Estimates, from a fitted model

Columns: ML-estimated high-frequency dielectric constant; ML-estimated band gap [eV]; ML-estimated shear modulus [gigapascals]; ML-estimated Debye temperature [kelvin]
BaBi2O4 = 4.7 3.00 18.3 180
Cd9Hf3Si2S19 = 5.9 2.58 21.8 230
potassium gallium disulfide = 4.1 3.65 14.3 250
SbP = 24 0.82 28.2 250
NaTaP2O8 = 2.9 4.52 32.7 380
Mn(AuF4)2 = 3.2 2.14 13.1 190
K0.98Rb0.02Br = 2.3 7.20 7.6 170
Li2Mn2In2PdO12 = 5.6 1.39 42.7 410